# Output of a DFT surrogate for known or invented materials (not calculations)

We ran ML-DFT-r2SCAN on the dilute limit of Ti doping in ruthenium (Ru) (space group P6₃/mmc) and found that its solution energy relative to the elemental solute is -1.09 eV. When the dilute limit of W doping in titanium (Ti) (space group P6₃/mmc) is calculated with ML-DFT-r2SCAN, the solution energy relative to the elemental solute is 0.75 eV. We ran ML-DFT-r2SCAN on the dilute limit of Ge doping in lead (Pb) (space group I4₁/amd) and found that its solution energy relative to the elemental solute is 0.59 eV. We ran ML-DFT-r2SCAN on the dilute limit of Sc doping in antimony (Sb) (space group Fm-3m) and found that its solution energy relative to the elemental solute is -1.28 eV. When a dilute Sn solute in Cr (space group Im-3m) is calculated with ML-DFT-r2SCAN, the solution energy relative to the elemental solute is 1.06 eV. We ran ML-DFT-r2SCAN on a dilute Co solute in W (space group Pm-3n) and found that its solution energy relative to the elemental solute is 0.76 eV. We ran ML-DFT-r2SCAN on a dilute Bi solute in Cu (space group Fm-3m) and found that its solution energy relative to the elemental solute is 1.93 eV.